Machine-learning estimates, not calculations

| Compound | Symmetry | System | Method | Migration barrier [eV] |
|---|---|---|---|---|
| wurtzite gallium nitride | No. 186 | S diffusing interstitially, +2 charge state | surrogate r2SCAN | 1.29 |
| zircon-type ZrSiO4 | No. 141 | C diffusing interstitially, +4 charge state | ML-predicted r2SCAN | 1.78 |
| rock-salt magnesium oxide | No. 225 | Pt diffusing interstitially, +2 charge state | surrogate r2SCAN | 1.03 |
| zinc-blende indium phosphide | No. 216 | Mo diffusing interstitially, +1 charge state | ML-predicted r2SCAN | 1.01 |
| zinc-blende ZnSe | No. 216 | P diffusing interstitially, +1 charge state | estimated r2SCAN | 0.72 |
| corundum alumina | No. 167 | V_Al-mediated Mn_Al diffusion, +1 charge state | ML-estimated HSE06 | 2.92 |
| GaSb | F-43m | La migration by the interstitial mechanism, zinc-blende, charge +3 | ML-estimated r2SCAN | 1.3 |
| zinc-blende gallium arsenide | No. 216 | P diffusing interstitially, neutral | estimated r2SCAN | 0.78 |
| YOF | R-3m | Ru migration by the interstitial mechanism, rhombohedral, charge +4 | estimated r2SCAN | 2.68 |
| diamond-cubic germanium | No. 227 | V_Ge-mediated P_Ge diffusion, +1 charge state | ML-r2SCAN | 1.48 |
| zinc-blende ZnTe | No. 216 | Si diffusing interstitially, +4 charge state | ML-estimated HSE06 | 1.59 |
| Sc2O3 | Ia-3 | As migration by the vacancy mechanism, bixbyite, on O's site, paired with a vacancy of O, charge +1 | ML-predicted r2SCAN | 2.18 |
| β-silicon nitride | No. 176 | B diffusing interstitially, neutral | ML-predicted r2SCAN | 1.07 |
| tetragonal zirconia | No. 137 | Mn diffusing interstitially, +3 charge state | ML-estimated HSE06 | 1.72 |
| fluorite-type calcium fluoride | No. 225 | V_F-mediated N_F diffusion, -1 charge state | surrogate r2SCAN | 1.47 |
| 4H-silicon carbide | No. 186 | V_C-mediated In_C diffusion, +1 charge state | estimated HSE06 | 6.74 |
| rock-salt tantalum carbide | No. 225 | V_Ta-mediated Si_Ta diffusion | ML-estimated r2SCAN | 4.79 |
| TiSi2 | Fddd | Be migration by the vacancy mechanism, C54, on Si's site, paired with a vacancy of Si | estimated r2SCAN | 0.87 |
| SrTiO3 | I4/mcm | P migration by the vacancy mechanism, tetragonal, on O's site, paired with a vacancy of O, charge +1 | ML-predicted r2SCAN | 1.77 |
| In2O3 | Ia-3 | Re migration by the vacancy mechanism, bixbyite, on In's site, paired with a vacancy of In, charge -1 | estimated HSE06 | 3.33 |
| zinc-blende boron arsenide | No. 216 | Mo diffusing interstitially, +1 charge state | surrogate HSE06 | 2.63 |
| GeO2 | P42/mnm | Co migration by the interstitial mechanism, rutile, charge +1 | surrogate r2SCAN | 0.51 |